Machine-learning estimates, not calculations

Formula, Method, Remark, Work of separation W_sep [J/m2]
Fm-3m TiN(100) on Pnma MoGe2(001), estimated r2SCAN+rVV10, -, 2.25
film of YPd3(111) on TiGe2(010), estimated r2SCAN+rVV10, -, 2.68
film of HfRu(100) on NiB(010), estimated r2SCAN+rVV10, -, 4.2
film of Ti3Al(0001) on Ba2CaWO6(101), estimated r2SCAN+rVV10, this method failed a lab check: work of separation, 1.65
I41/amd WB(001) on Pm-3m CsPbCl3(110), estimated r2SCAN+rVV10, this method failed a lab check: work of separation, 0.66
film of Ti6Ge5(110) on Mo(110), estimated r2SCAN+rVV10, -, 4.34
Fm-3m Rb2SnCl6(111) on R-3m GeSb2Te4(0001), estimated r2SCAN+rVV10, -, 0.23
film of Cu2SiS3(010) on CoO(100), estimated r2SCAN+rVV10, -, 0.78